Values estimated by a neural network for materials that may not exist (not first-principles results).

We ran ML-r2SCAN, quasi-harmonic to first order on the Sc-Cu compound Sc3Cu (space group Pm-3n, No. 223) and found that its direction-averaged linear expansion coefficient αL(300 K) computed with the r2SCAN functional is 11.4 ppm/K.

When Sr2NbN3 (strontium niobium nitride) (space group P1, No. 1) is calculated with ML-r2SCAN, quasi-harmonic to first order, the direction-averaged linear expansion coefficient αL(300 K) computed with the r2SCAN functional is 8.8 ppm/K.